Surrogate-model predictions

cubic TaC(100) on antifluorite Mg2Si(111) by ML-estimated r2SCAN+rVV10 (remark: this method failed a lab check: work of separation) -> work of separation per unit area 1 J/m²
tetragonal TiAlN2(001) [rock salt (100)] on tetragonal SnO2(110) by ML-estimated r2SCAN+rVV10 (remark: this method failed a lab check: work of separation) -> work of separation per unit area 2.5 J/m²
cubic YP(100) on tetragonal AlInAs2(001) [zincblende (100)] by ML-estimated r2SCAN+rVV10 (remark: this method failed a lab check: work of separation) -> work of separation per unit area 1.2 J/m²
tetragonal Zr2Si(001) on orthorhombic VB(010) by ML-estimated r2SCAN+rVV10 -> work of separation per unit area 5.4 J/m²